Estimated by a model fitted to DFT

ML-predicted r2SCAN+rVV10 predicts that tetragonal Ti₃Ge(110) deposited on cubic Nb₃Pt(110) has a work of separation of 3.9 J/m². ML-predicted r2SCAN+rVV10 predicts that Im-3m Ta(110) on R-3m B6O(0001) (remark: this method failed a lab check: work of separation) has a work of separation of 4.4 J/m². ML-predicted r2SCAN+rVV10 predicts that trigonal CaCd₂As₂(0001) deposited on cubic Li₃Sb(111) has a work of separation of 1.2 J/m². ML-predicted r2SCAN+rVV10 gives Pm-3m BaMoO3(110) on I4/mcm TlInSe2(211) (remark: this method failed a lab check: work of separation) a work of separation of 0.8 J/m². ML-predicted r2SCAN+rVV10 predicts that rhombohedral SrCN₂(011̄2) deposited on orthorhombic SnS(100) has a work of separation of 0.4 J/m². ML-predicted r2SCAN+rVV10 predicts that Ru(0001) on Si3N4(10−10) (α-silicon nitride structure) (remark: this method failed its lab check) has a work of separation of 2.8 J/m². ML-predicted r2SCAN+rVV10 predicts that hexagonal MoSe₂(0001) deposited on tetragonal ThOS(001) has a work of separation of 0.3 J/m². ML-predicted r2SCAN+rVV10 gives AlB2-type YSi₂(101̄1) deposited on α-Al(111) a work of separation of 1.4 J/m². ML-predicted r2SCAN+rVV10 predicts that hexagonal LaGa₂(101̄1) deposited on trigonal Ti₂O(0001) has a work of separation of 2.9 J/m². ML-predicted r2SCAN+rVV10 predicts that orthorhombic Y₃Ge₄(001) deposited on hexagonal AlB₂(101̄1) has a work of separation of 1.8 J/m². ML-predicted r2SCAN+rVV10 predicts that tetragonal CuAl₂(110) deposited on orthorhombic ScSi(111) has a work of separation of 2 J/m². ML-predicted r2SCAN+rVV10 predicts that Pnma NiGe(101) on I4/mmm Ba2ZrS4(110) (remark: this method failed a lab check: work of separation) has a work of separation of 1.3 J/m².